Estimates for ideal, clean interfaces

At the ML-r²SCAN+rVV10 level, Ba₂HfS₄(001) covered by LaSn₃(111) (remark: this method failed a lab check: work of separation) shows a W_sep of 0.6 J/m2.
According to ML-r²SCAN+rVV10, SrTl(110) covered by ZrPtGe(100) has a W_sep of 2 J/m2.